Surrogate-model predictions

| Compound | Space group | System | Theory | Migration barrier [eV] |
|---|---|---|---|---|
| Ga2O3 | C2/m | migration of the Re interstitial, β-phase, 2+ charge state | ML-predicted r²SCAN | 1.11 |